Surrogate-model predictions

a Be(0001)/MgB-terminated aluminium diboride-type MgB2(10−14) stack was studied in ML-estimated r2SCAN+rVV10 (remark: this method has passed no lab check, and failed one on pairs that react), where its W_sep equals 2.41 J/m^2.

Nb3Au(110) (Pm-3n) deposited on Pd7Se2(10-1) (P21/c) was studied in ML-estimated r2SCAN+rVV10, where its W_sep equals 4.47 J/m^2.

AgScSe2(10-10) (P-3m1) deposited on ZnS(111)A (F-43m) was studied in ML-estimated r2SCAN+rVV10, where its W_sep equals 1.08 J/m^2.

Within ML-estimated r2SCAN+rVV10, Pm-3m LaZn(110) on F-43m ScNiBi(110) (remark: this method failed a lab check: work of separation) is found to have a W_sep of 1.97 J/m^2.